Machine-learning estimates for materials that may not exist (not simulated directly)

Within ML-r2SCAN+D3, amorphous Ga₀.₁₉Ge₀.₂₃S₀.₅₈ (remark: a learned potential made the glass) is found to have a formation energy of -0.45 eV/atom.
amorphous aluminum strontium tantalum oxynitride (Sr/(Al+Sr+Ta) = 0.36, Ta/(Al+Sr+Ta) = 0.27, N/(N+O) = 0.07) was studied in ML-DFT-r2SCAN (remark: a learned potential made the glass), where its formation energy equals -3.02 eV/atom.